Surrogate-model predictions

The Hf_Ga substitutional defect directly beside C at a site normally held by N in wurtzite GaN [P63mc] was studied in surrogate HSE06, where its neutral complex dissociation energy equals 2.91 eV.
Within estimated HSE06, the nearest-neighbour configuration of a single Co interstitial and an extra F atom between lattice sites in polar orthorhombic HfO2 is found to have a binding energy for E_F pinned at mid-gap of 0.43 eV.
Within ML-HSE06, one Al atom in place of a host Si atom and Ba substituting for Si on neighbouring sites in low quartz (SiO2) is found to have a binding energy (positive if they attract) (Al_Si(-1) + Ba_Si(+1) → Al_Si–Ba_Si(0)) of 1.8 eV.
Within ML-predicted HSE06, one Cu atom in an interstitial position and the S-on-C substitution on neighbouring sites in 4H-SiC [P63mc] is found to have a binding energy evaluated at the valence band's top of -0.88 eV.
Within ML-HSE06, a nearest-neighbor pair of a V_Zr vacancy and Na replacing a Zr atom in monoclinic ZrO2 is found to have an energy released by the reaction Na_Zr(-3) + v_Zr(-2) → Na_Zr–v_Zr(-5) of 0.13 eV.
A nearest-neighbor pair of interstitial Cu and substitutional N on the Si sublattice in diamond cubic Si was studied in ML-predicted HSE06, where its binding energy (positive if they attract) (between neutral defects) equals 1.62 eV.
Within ML-HSE06, an extra O atom between lattice sites directly beside the Cu interstitial in beta-Ga2O3 [C2/m] is found to have an energy gain upon Cu_i(+1) + O_i(-1) → Cu_i–O_i(0) of 1.25 eV.
Within ML-HSE06, the Be_Al-Ge_Al complex in α-Al2O3 is found to have a binding energy (positive if they attract) (Be_Al(0) + Ge_Al(+1) → Be_Al–Ge_Al(+1)) of 0.24 eV.
The Y-on-Mg substitution as a nearest neighbour of a single Sc atom replacing Mg in rock-salt MgO was studied in ML-HSE06, where its binding energy (positive if they attract) (Sc_Mg(0) + Y_Mg(0) + e⁻ → Sc_Mg–Y_Mg(-1)) equals 0.72 eV.
The In-on-Al substitution directly beside a single Al vacancy in wurtzite AlN was studied in surrogate HSE06, where its pair binding energy for a Fermi level at the conduction band's bottom equals 0.15 eV.
Within surrogate HSE06, Mg substituting for Si next to Sn on the Si site in β-Si3N4 is found to have an energy gain upon Mg_Si(0) + Sn_Si(0) + h⁺ → Mg_Si–Sn_Si(+1) of 0.39 eV.